Properties predicted by machine learning for materials that may not exist (not simulated directly).

Task: estimate the ML-r²SCAN + SOC result for LuKCs2Cl6 (space group Fm-3m).
Answer: conduction-band spin splitting 0.0 meV

Q: What does ML-r²SCAN + SOC give for Na2CsRbS2 (space group P4mm)?
A: The conduction-band spin splitting is 0.0 meV.

Task: estimate the ML-r²SCAN + SOC result for Pd4BeMgRb4O12 (space group C2).
Answer: conduction-band spin splitting 1.3 meV

Q: What does ML-r²SCAN + SOC give for MgCa3Br2Cl6 (space group C2/m)?
A: The conduction-band spin splitting is 0.0 meV.

Task: estimate the ML-r²SCAN + SOC result for YNaRbB2F11 (space group Pnma).
Answer: conduction-band spin splitting 0.0 meV

Q: What does ML-r²SCAN + SOC give for C6K5N3O (space group P21/c)?
A: The conduction-band spin splitting is 0.0 meV.

Q: What does ML-r²SCAN + SOC give for TlK2AlF6 (space group R-3)?
A: The conduction-band spin splitting is 0.0 meV.

Task: estimate the ML-r²SCAN + SOC result for InKSiS4 (space group P21/m).
Answer: conduction-band spin splitting 0.0 meV